Neural-network predictions

With ML-r2SCAN+rVV10 and r2SCAN, we obtain for Hf2IN3O14 (Pm) a strongest infrared line of 1291 cm-1.

Calculations on LiGaCO4 (Pna21) with ML-r²SCAN yield a largest shear d of 8.9 pC/N.

Calculations on YHfNi2Pt4 (Amm2, orthorhombic) with ML-r²SCAN yield a Debye temperature of 296 K.

Calculations on CsBeAs (Pnma) with ML-HSE yield an estimated least direct gap of 2.40 eV.